Machine-learning estimates, not calculations

formula  theory  remark  work of separation [J/m²]
P63/mmc Be(10-11) on Fm-3m AgBr(111)  surrogate r2SCAN+rVV10  this method failed a lab check: work of separation  1.1
hexagonal La (0001) on Zr3AlN (001)  surrogate r2SCAN+rVV10  -  2.2
CdCl2 (0001) on Ca4P2O (101)  surrogate r2SCAN+rVV10  -  0.4
Cd (10-10) on Sc2Te3 (001)  surrogate r2SCAN+rVV10  this method failed a lab check: work of separation  0.5
PdGa (100) on Pt2B (0001)  surrogate r2SCAN+rVV10  -  3.2
TiGe2 (010) on Pd3Sn (111)  surrogate r2SCAN+rVV10  -  2.6
WSi2 (110) on RbYS2 (0001)  surrogate r2SCAN+rVV10  this method failed a lab check: work of separation  0.3
SrSnO3 (010) on PbZrO3 (001)  surrogate r2SCAN+rVV10  -  2.7
Fm-3m Al(111) on Fm-3m KI(110)  surrogate r2SCAN+rVV10  this method failed a lab check: work of separation  0.3
P4/mmm TaRu(101) on Fm-3m BaTe(100)  surrogate r2SCAN+rVV10  this method failed a lab check: work of separation  1.1
Al (100) on KAlF4 (001)  surrogate r2SCAN+rVV10  this method failed a lab check: work of separation  0.2
Mg (10-10) on Cu2HgSiSe4 (110)  surrogate r2SCAN+rVV10  this method failed a lab check: work of separation  1
Ni3Sn4 (100) on ZrGe2 (010)  surrogate r2SCAN+rVV10  -  2.9
R-3m Bi(01-15) on I4/mmm Ba2ZrO4(001)  surrogate r2SCAN+rVV10  this method failed a lab check: work of separation  0.4
NbB2 (10-11) on WSe2 (0001)  surrogate r2SCAN+rVV10  this method failed a lab check: work of separation  0.6
Pnma IrSi(010) on Fm-3m Rh(111)  surrogate r2SCAN+rVV10  -  4.3
Fe3Al (110) on TiGa3 (101)  surrogate r2SCAN+rVV10  -  3.3
IrSi (101) on Cu (111)  surrogate r2SCAN+rVV10  -  3.5
Cu (001) on top of SiO2 (110) (rutile type)  surrogate r2SCAN+rVV10  this method failed a lab check: a work of adhesion's change between two substrates  0.9
Mo2N (101) on NbP (103)  surrogate r2SCAN+rVV10  -  4
LaZn (110) on CrB4 (101)  surrogate r2SCAN+rVV10  -  2.7
WC (10-10) on Y2SiO5 (10-1)  surrogate r2SCAN+rVV10  this method failed a lab check: work of separation  0.9
Ag (100) on CuAlSe2 (103)  surrogate r2SCAN+rVV10  this method failed a lab check: work of separation  1
Ba3P14 (010) on Bi2MgO6 (110)  surrogate r2SCAN+rVV10  -  3